ML-HSE06 + SOC gives the interface of Ga0.4375Al0.5625N with Al0.9375In0.0625N (substrate: ZnO(0001)) (remark: this method failed a lab check) a valence-band offset (Al0.5625Ga0.4375N minus In0.0625Al0.9375N) of 0.20 eV. ML-HSE06 + SOC predicts that the interface of In0.6875Ga0.3125As0.8125P0.1875 with Al0.5Ga0.5As0.75Sb0.25 (substrate: InSb(001)) (remark: this method failed a lab check) has a valence-band offset (In0.6875Ga0.3125As0.8125P0.1875 minus Al0.5Ga0.5As0.75Sb0.25) of -0.08 eV. ML-HSE06 + SOC predicts that the interface of Si0.625Ge0.34375Sn0.03125 with Si0.8125Ge0.125Sn0.0625 (substrate: Si(110)) (remark: this method failed a lab check) has a valence-band offset (Si0.625Ge0.34375Sn0.03125 minus Si0.8125Ge0.125Sn0.0625) of 0.08 eV. ML-HSE06 + SOC predicts that the interface of In0.375Al0.625As0.1875P0.8125 with In0.125Ga0.875As0.6875Sb0.3125 (substrate: GaAs(110)) (remark: this method failed a lab check) has a valence-band offset (In0.375Al0.625As0.1875P0.8125 minus In0.125Ga0.875As0.6875Sb0.3125) of -1.24 eV. ML-HSE06 + SOC gives the interface of Ge0.78125Si0.21875 with Ge0.5Si0.5 (substrate: GaAs(110)) (remark: this method failed a lab check) a valence-band offset (Si0.21875Ge0.78125 minus Si0.5Ge0.5) of 0.18 eV. ML-HSE06 + SOC gives In0.375Ga0.625As/In0.8125Al0.125Ga0.0625As0.0625P0.9375 on AlAs0.75Sb0.25(001) (remark: this method failed a lab check) a valence-band offset (In0.375Ga0.625As minus In0.8125Al0.125Ga0.0625As0.0625P0.9375) of 0.49 eV. ML-HSE06 + SOC gives the interface of In0.5Ga0.5As0.75P0.25 with Ga0.375In0.625As (substrate: MgS0.625Se0.375(110)) (remark: this method failed a lab check) a valence-band offset (In0.5Ga0.5As0.75P0.25 minus In0.625Ga0.375As) of -0.20 eV. ML-HSE06 + SOC predicts that the interface of GaSb0.9375As0.0625 with Al0.9375Ga0.0625As0.4375Sb0.5625 (substrate: AlAs0.1875P0.8125(110)) (remark: this method failed a lab check) has a valence-band offset (GaAs0.0625Sb0.9375 minus Al0.9375Ga0.0625As0.4375Sb0.5625) of 0.84 eV.